Within ML-r2SCAN+rVV10, As$_{20}$Ge$_{17}$Se$_{63}$ glass (remark: a learned potential made the glass) is found to have a ΔE$_{f}$ of -0.12 eV atom⁻¹.

Si$_{0.71}$Zr$_{0.29}$O$_{x}$N$_{y}$ glass (N/(N+O) = 0.14) was studied in ML-r2SCAN+rVV10 (remark: a learned potential made the glass), where its ΔE$_{f}$ equals -2.82 eV atom⁻¹.